Properties predicted by machine learning for known or invented materials (not first-principles results):

ML-r2SCAN+rVV10 run on Nb(110) bonded to Si-terminated CoSi(111) (remark: this method failed a lab check) finished: work of separation = 4.47 J/m²
ML-r2SCAN and r2SCAN+rVV10 run on cubic Zn4TeS3 (space group P-43m, No. 215) finished: static permittivity = 9.3
ML-r2SCAN run on rhombohedral TaEuSr2O6 (space group R-3, No. 148), neutral O vacancy defect, O-rich regime finished: defect formation energy = 5.06 eV
ML-r2SCAN run on TiRu on top of GaN(10-10) finished: interface energy = 1.36 J/m²
ML-r2SCAN run on ZnGa2GeAs4 (space group I-42m) finished: mean lattice thermal conductivity with one isotope of each element at 300 K by the Boltzmann equation in r2SCAN = 25.7 W/(m K)
ML-DD-RSH-CAM run on K5Li4GaP4 (space group P-1), P vacancy (remark: further charges may be stable) finished: transition level above valence band (+1/0) = 2.07 eV
ML-r2SCAN run on trigonal NaKH2S2 (01-11) surface (space group P-3, No. 147) finished: surface energy = 0.16 J/m²
ML-HSE06 run on monoclinic PbHClF2 (space group P2_1/m, No. 11) finished: electronic permittivity = 3.37
ML-r2SCAN run on trigonal Zr2MgSe6 (0001) surface (space group P-3m1, No. 164) finished: work function = 6.36 eV
ML-HSE06 run on Si0.47La0.25Al0.15Sc0.13O1.73 glass (remark: a learned potential made the glass) finished: predicted gap with tail states = 5.72 eV
ML-r2SCAN run on monoclinic OsP2 (111) surface (space group C2/m, No. 12) finished: work function = 5.03 eV
ML-r2SCANh run on BaMn2O4 (space group P21/m) finished: electronic permittivity = 4.32
ML-r2SCAN run on AuTi on amorphous ZrO2 (remark: a learned potential made the glass) finished: unrelaxed work of separation = 3.03 J/m²
ML-r2SCAN+rVV10 with HSE06 band edges run on monolayer WSe2 on Ru(10-11) (remark: this method failed a lab check) finished: electron barrier = 0.87 eV
ML-HSEsol run on monoclinic Mo2HfO8 (space group C2/c, No. 15) finished: predicted band gap = 4.36 eV
ML-r2SCAN run on orthorhombic Ni3CuO4 (space group Cmmm, No. 65) (remark: without LO-TO splitting) finished: top optical phonon = 538 cm⁻¹